# Predictions of a model fitted to DFT for real and hypothetical materials

We ran an ML model of a learned potential on amorphous Si<sub>0.57</sub>La<sub>0.38</sub>Ti<sub>0.05</sub>O<sub>1.81</sub> and found that its mass density is 4.00 g/cm³.

We ran an ML model of a learned potential on amorphous Ge<sub>22</sub>Sb<sub>29</sub>Si<sub>10</sub>Te<sub>39</sub> and found that its mass density is 5.36 g/cm³.

When amorphous Si48La33Ta19 oxide is calculated with an ML model of a learned potential, the mass density is 4.81 g/cm³.

We ran an ML model of a learned potential on amorphous Ge<sub>13</sub>Sb<sub>16</sub>Se<sub>29</sub>Te<sub>42</sub> and found that its mass density is 5.18 g/cm³.

When amorphous Si79La11Ti5Mg5 oxide is calculated with an ML model of a learned potential, the mass density is 2.68 g/cm³.

When amorphous Ga<sub>13</sub>S<sub>10</sub>Si<sub>19</sub>Te<sub>58</sub> is calculated with an ML model of a learned potential, the mass density is 4.38 g/cm³.

When amorphous Si<sub>0.53</sub>Sr<sub>0.33</sub>Ti<sub>0.14</sub>O<sub>1.67</sub> is calculated with an ML model of a learned potential, the mass density is 3.28 g/cm³.

When amorphous Al<sub>0.48</sub>Si<sub>0.47</sub>Sr<sub>0.05</sub>O<sub>1.71</sub> is calculated with an ML model of a learned potential, the mass density is 2.59 g/cm³.